Machine-learning estimates, not calculations

crystal	symmetry	system	functional	long-range migration barrier [eV]
SiC	P63mc	interstitially diffusing Zr [+2], 4H	ML-predicted r2SCAN	2.33